ML-r²SCAN+rVV10 predicts that Fm-3m LaS(100)/P-4m2 Ga₂AsP(100) [zincblende (110)] (remark: this method failed a lab check) has a work of separation of 1.26 J/m².
ML-r²SCAN with HSE06's shift predicts that amorphous Se₆₅Sb₂₆As₉ (remark: a learned potential made the glass; this method failed a lab check) has an estimated Tauc gap of 1.32 eV.